Surrogate-model predictions

Within surrogate HSE06, Mo on Sn's site next to a vacancy of Sn in rutile SnO2 [P42/mnm] is found to have a binding energy associated with Mo_Sn(+2) + v_Sn(-1) → Mo_Sn–v_Sn(+1) of 2.57 eV. Vacancy-assisted Si on Zr sites (with V_Zr) in the -4 charge state in ZrO2 [P42/nmc] (tetragonal) was studied in ML-estimated r2SCAN, where its rate-limiting migration barrier equals 3.2 eV. Within estimated HSE06, a single Sn atom replacing In directly beside the Nb_In substitutional defect in bixbyite In2O3 is found to have a complex binding energy for total charge +3 of -0.63 eV. A complex of Ge in place of one B atom and a Mn_i interstitial in h-BN [P63/mmc] was studied in ML-estimated HSE06 (remark: shallow levels aren't counted), where its +1/0 level relative to the VBM equals 3.27 eV. Sn substituting for Si next to Zn at a site normally held by Si in β-Si3N4 [P63/m] was studied in ML-predicted HSE06, where its complex binding energy, Sn_Si(0) + Zn_Si(0) → Sn_Si–Zn_Si(0) equals 0.22 eV. Mn at an interstitial site paired with interstitial N at nearest-neighbour distance in wurtzite GaN [P63mc] was studied in estimated HSE06 (remark: shallow levels aren't counted), where its +3/+2 level, VBM-referenced equals 0.51 eV. Within ML-estimated HSE06, the nearest-neighbour configuration of the F_i defect and K on the C sublattice in 4H-SiC (remark: shallow levels aren't counted) is found to have a transition level for +3/+2 relative to the VBM of 0.2 eV. The Be_Ge-Na_i complex in rutile GeO2 [P42/mnm] was studied in ML-HSE06, where its binding energy (positive if they attract) (Be_Ge(-2) + Na_i(+1) → Be_Ge–Na_i(-1)) equals 1.54 eV. Within surrogate HSE06, the 1NN complex of one Na atom in an interstitial position with a single Ta atom replacing W in bulk 2H-WS2 is found to have an equilibrium binding energy at mid-gap of 0.46 eV. Ta on Hf's site next to W on Hf's site in polar orthorhombic HfO2 was studied in ML-HSE06 (remark: shallow levels aren't counted), where its charge transition level (0/-1) below the conduction band minimum equals 1.35 eV. Within estimated HSE06, C on the Mg site next to C replacing an O atom in rock-salt MgO is found to have a binding energy with pair and constituents neutral of 6.43 eV. Within surrogate HSE06, the Sr_Si substitutional defect adjacent to Mg on the Si sublattice in α-quartz SiO2 is found to have a pair binding energy (Mg_Si(0) + Sr_Si(0) → Mg_Si–Sr_Si(0)) of 4.14 eV. A single La atom replacing In in the first coordination shell of interstitial O in InGaZnO4 [P2/m] (an ordered alloy) was studied in ML-HSE06, where its binding energy (positive if they attract) (between neutral defects) equals 0.3 eV. Within ML-estimated HSE06, Au on interstitial sites [+1] in CaF2 (fluorite-type) is found to have a migration enthalpy of 1.31 eV. Within ML-predicted HSE06, the 1NN complex of P occupying one O site with one Ga atom in place of a host O atom in cubic CeO2 is found to have a pair binding energy (Ga_O(+3) + P_O(-1) → Ga_O–P_O(+2)) of 1.84 eV. The nearest-neighbour pair of an extra Cl atom between lattice sites and a single C atom replacing Si in Si2N2O [Cmc21] was studied in ML-estimated HSE06, where its binding energy (positive if they attract) (between neutral defects) equals 1.44 eV.